These calculated values have been blurred a little, so none is exact.

Modelling the (Be_C–Ge_C) defect complex in diamond (C) with approximate r2SCAN, one finds that the (-/2-) thermodynamic transition level above the valence band edge is about 3.75 eV.
For the CsAu (110) [Pm-3m]/Ag3PO4 (110) [P-43n] heterojunction, approximate r2SCAN+rVV10 with HSE06 band edges gives the barrier height for holes going from the film to the substrate as about 0.95 eV.
The approximate r2SCAN functional places the strongest segregation energy for K in Ru at 400 K at about -2.16 eV.
In the case of the (O_N–H_i) defect complex in beta-Si3N4, the metastable (-/2-) thermodynamic transition level below the conduction band edge from approximate HSE06 is about 0.76 eV.
For the energy of segregation per defect for a Σ11(113) cobalt grain boundary containing an interstitial boron impurity at site 1, the approximate r2SCAN value is about -1.71 eV.
For the barrier height for holes going from the first layer to the second layer of the junction between Si0.4375Ge0.53125Sn0.03125 and Ge, strained to Si0.25Ge0.75 (001), approximate HSE06 + SOC yields about -0.34 eV.
Turning to V_Ru-mediated Ge_Ru diffusion in hcp Ru (P63/mmc), the approximate r2SCAN solute-vacancy binding energy (positive = attractive) amounts to 0.44 eV.
For the (C_Al–Ca_Al) defect complex in corundum (Al2O3), the complex binding energy (> 0 is attractive) for (C_Al–Ca_Al) (q = -1) formed from C_Al (q = 0) + Ca_Al (q = -1) expected from approximate HSE06 is about 0.46 eV.
Approximate r2SCAN puts the E_mig for 3D diffusion for Sn migration by the interstitial mechanism in LaAlO3 (R-3c, rhombohedral, charge 0) (remark: r2SCAN's barrier changed by -0.60 eV from the smaller supercell to the larger, so it may not be converged in the cell's size) at about 1.6 eV.
